Estimates, from a fitted model

Each compound, then its ML-estimated band-gap energy [eV]
CaPr2PdO5, 2.3
Ni0.04Cu0.96CSNI0.04, 3.4
KNdS3O8, 5.0
Pr2WO6, 3.6
Sr2HoTaO6, 4.6
K3Sm0.2V0.8Se4 [No. 36], 1.6
Li10Zn4Ti4S17, 2.5
Cu1.84Ni0.16O [Pn-3m], 2.4
LiHf3S6, 1.8
Ni0.96Cu0.04MoO4, 1.9
Ba2NaLi3S5, 2.8
RbCr5Te7.2S0.8, 0.34
K3As3(YO6)2 [No. 189], 5.2
AlGaS3, 3.4
Li2.94Rb0.06AsO4, 5.9
Zn0.01Cd0.99O, 2.4
Mg0.04Pb0.06Cu0.4Ca0.5Fe2O4, 1.8
Sb2S0.5Se2.5, 1.2
GeBi3BSe7, 0.75
SrZnS0.95Se0.05O, 3.3
HoCo0.06Pt0.94Sb, 0.23
Cd0.98Ga0.02S, 2.5
AgNb3(BaO6)2, 2.5
Sn2Sb0.85Bi0.15S2I3, 1.5
Rb2SeBr4I2, 1.7
SrBiHO2, 1.7
Eu3F3BiS3, 1.5
MgCr1.3Rh0.7O4, 2.3
YPO, 1.0
AgPt0.85Pd0.15AlS2 [No. 36], 1.7
Sb2Te3O11, 3.9
CoP4, 0.25